Estimated by a model fitted to DFT

## Cu3Au(111) on HfO2(001) (tetragonal zirconia structure)
surrogate r²SCAN+rVV10 results
remark: this method failed a lab check: a work of adhesion's change between two substrates
work of separation: 0.8 J/m2

## Ti(0001) on LiNbO3(11−20) (lithium niobate structure)
surrogate r²SCAN+rVV10 results
remark: this method failed a lab check: a work of adhesion's change between two substrates
work of separation: 3.5 J/m2

## Zn2PN3(100) grown on ScBO3(10-11)
surrogate r²SCAN+rVV10 results
work of separation: 1.1 J/m2

## NbRu(101) grown on TiO2(100) (P42/mnm)
surrogate r²SCAN+rVV10 results
remark: this method failed a lab check: work of separation
work of separation: 2.8 J/m2

## PdCu3(111) grown on TaRu(101)
surrogate r²SCAN+rVV10 results
work of separation: 4.3 J/m2

## TiSi(001) grown on TiIr3(110)
surrogate r²SCAN+rVV10 results
work of separation: 4.6 J/m2

## Al4C3(0001) grown on CuScS2(11-20)
surrogate r²SCAN+rVV10 results
work of separation: 1 J/m2

## Be(0001) on K-ended KMgF3(001) (cubic perovskite structure)
surrogate r²SCAN+rVV10 results
remark: this method failed a lab check: a work of adhesion's change between two substrates
work of separation: 0.3 J/m2

## P63/mmc Zr2InN(10-10) on R-3m KSmS2(10-14)
surrogate r²SCAN+rVV10 results
remark: this method failed a lab check: work of separation
work of separation: 0.7 J/m2

## TiB2(0001) grown on TiO2(101) (I41/amd)
surrogate r²SCAN+rVV10 results
remark: this method failed a lab check: work of separation
work of separation: 3.3 J/m2

## F-43m NbRuSb(100) on I-42d CuPN2(101)
surrogate r²SCAN+rVV10 results
work of separation: 3 J/m2

## Ce(111)/CuAl2-type Ni2B(101)
surrogate r²SCAN+rVV10 results
remark: this method has passed no lab check, and failed one on pairs that react
work of separation: 3.8 J/m2